* lithium samarium gold oxide LiSm$_{4}$AuO$_{8}$ in No. 65: ML-HSE06 optical index n 2.04
* intermetallic Zr$_{3}$Cu$_{4}$Mg$_{4}$ in No. 71: ML-r2SCAN ħω_p,min 2.60 eV
* intermetallic Fe$_{3}$Ni in No. 166, (02$\bar{2}$1)-oriented surface: ML-r2SCAN half the trace of the surface stress tensor (tensile positive) 2.14 N/m
* W$_{6}$ThSe$_{6}$S$_{2}$ in No. 148: ML-r2SCAN+rVV10 speed of sound (transverse waves) 2.36 km s⁻¹
* BaN$_{2}$H$_{6}$Se$_{2}$ in No. 2: ML-r2SCAN+rVV10 and r2SCAN sum of infrared (IR) band intensities 4652 km/mol
* Mn$_{2}$GeSe$_{4}$ olivine: ML-r2SCAN bulk modulus −V(∂P/∂V) 49 GPa
* zinc oxide ZnO in No. 186, iron on the zinc site: ML-r2SCAN with HSE06 band edges (remark: further charges may be stable) E$_{c}$ − ε(0/1+) 0.39 eV
* molybdenum phosphide Mo$_{2}$P in No. 11: ML-r2SCAN first (lowest) plasmon energy 23.2 eV